Machine-learning estimates for real and hypothetical materials (not simulated directly).

Calculations on Pm-3m BaNbO3(110) on Fd-3m ZnAl2O4(110), fit 2 with ML-r2SCAN+rVV10 with HSE06 band edges (remark: this method failed a lab check) yield an electron barrier height of 1.93 eV. Calculations on the C2/m Nb₂Se(100)/P4₂/nmc HgI₂(001) contact with ML-r2SCAN+rVV10 with HSE06 band edges (remark: this method failed a lab check) yield an electron barrier height of 0.11 eV. With ML-r2SCAN+rVV10 with HSE06 band edges, we obtain for Fm-3m Ag(111) on Pbam Pb3O4(110) (remark: this method failed a lab check) an electron barrier height of 0.16 eV. With ML-r2SCAN+rVV10 with HSE06 band edges, we obtain for the P6₃/mmc Mg(101̄1)/P6₃mc CdSe(101̄0) contact (remark: this method failed a lab check) an electron barrier height of -0.16 eV. With ML-r2SCAN+rVV10 with HSE06 band edges, we obtain for the P6₃/mmc La(0001)/Fm3̄m SnTe(110) contact (remark: this method failed a lab check) an electron barrier height of 0.23 eV. With ML-r2SCAN+rVV10 with HSE06 band edges, we obtain for P42/mnm IrO2(100) on Pnma Sr2Sn(100) (remark: this method failed a lab check) an electron barrier height of 0.41 eV. Calculations on the P3̄m1 PdTe₂(0001)/R3m MoS₂(0001) contact with ML-r2SCAN+rVV10 with HSE06 band edges (remark: this method failed a lab check) yield an electron barrier height of 0.58 eV. With ML-r2SCAN+rVV10 with HSE06 band edges, we obtain for the Cmcm Pd₃Te₂(010)/Fm3̄m RbCl(100) contact (remark: this method failed a lab check) an electron barrier height of 2.78 eV. With ML-r2SCAN+rVV10 with HSE06 band edges, we obtain for the Pm3̄m LaB₆(111)/R3̄ La₄Ti₃O₁₂(0001) contact (remark: this method failed a lab check) an electron barrier height of 0.59 eV. With ML-r2SCAN+rVV10 with HSE06 band edges, we obtain for the Pm3̄m TbHg(111)/P3₁21 BPO₄(0001) contact (remark: this method failed a lab check; 4f levels left out) an electron barrier height of 3.24 eV. Calculations on the Fm3̄m CoSi₂(110)/P6₃mc ZnO(112̄0) contact, lattice match 3 with ML-r2SCAN+rVV10 with HSE06 band edges (remark: this method failed a lab check) yield an electron barrier height of -0.02 eV. With ML-r2SCAN+rVV10 with HSE06 band edges, we obtain for Cmc21 WP2(010) on P212121 GeF2(011) (remark: this method failed a lab check) an electron barrier height of 2.83 eV. With ML-r2SCAN+rVV10 with HSE06 band edges, we obtain for the P4/mmm MnPt(001)/Aem2 Bi₂TeO₅(100) contact (remark: this method failed a lab check) an electron barrier height of 1.00 eV. With ML-r2SCAN+rVV10 with HSE06 band edges, we obtain for the Fm3̄m ScSe(100)/R3̄m CuGaO₂(011̄2) contact (remark: this method failed a lab check) an electron barrier height of 0.37 eV. Calculations on the P6̄m2 WN(101̄0)/Fm3̄m CaS(100) contact with ML-r2SCAN+rVV10 with HSE06 band edges (remark: this method failed a lab check) yield an electron barrier height of 2.25 eV. Calculations on the Imm2 Cu₂SnTe₃(010)/P4̄m2 AlGaAs₂(100) [zincblende (110)] contact with ML-r2SCAN+rVV10 with HSE06 band edges (remark: this method failed a lab check) yield an electron barrier height of 1.08 eV. Calculations on the Im3̄m Fe(100)/Amm2 KNbO₃(100) contact with ML-r2SCAN+rVV10 with HSE06 band edges (remark: this method failed a lab check) yield an electron barrier height of 0.00 eV. Calculations on the R3̄m Pt₃Te₄(0001)/Pnma Sb₂Se₃(101) contact, lattice match 2 with ML-r2SCAN+rVV10 with HSE06 band edges (remark: this method failed a lab check) yield an electron barrier height of 0.28 eV. Calculations on the Fm3̄m Ag(110)/P6₃mc InN(0001)A contact with ML-r2SCAN+rVV10 with HSE06 band edges (remark: this method failed a lab check) yield an electron barrier height of -0.47 eV. Calculations on the R3̄m PtCoO₂(112̄0)/P3̄m1 ZrSe₂(0001) contact with ML-r2SCAN+rVV10 with HSE06 band edges (remark: this method failed a lab check) yield an electron barrier height of 0.21 eV. Calculations on P-6m2 TaN(10-10) on Fd-3m Ge(110) with ML-r2SCAN+rVV10 with HSE06 band edges (remark: this method failed a lab check) yield an electron barrier height of 0.45 eV. With ML-r2SCAN+rVV10 with HSE06 band edges, we obtain for the Pm3̄m NbIr₃(100)/P6₃/mmc MoS₂(0001) contact (remark: this method failed a lab check) an electron barrier height of 0.61 eV. Calculations on the Pmmn RuB₂(001)/R3̄c Cr₂O₃(011̄2) contact with ML-r2SCAN+rVV10 with HSE06 band edges (remark: this method failed a lab check) yield an electron barrier height of 1.94 eV. Calculations on the Fm3̄m Rh(100)/Fmmm Rb₂P₃(011) contact with ML-r2SCAN+rVV10 with HSE06 band edges (remark: this method failed a lab check) yield an electron barrier height of 0.82 eV.